Machine-learning estimates, not calculations

C2/m NbSb2(20-1) on Fm-3m Yb(100)
functional: ML-predicted r2SCAN+rVV10
W_sep: 2.23 J m-2

rhombohedral Al₂O₃ (011̄2)/hexagonal PbI₂ (0001) interface
functional: ML-predicted r2SCAN+rVV10
W_sep: 0.27 J m-2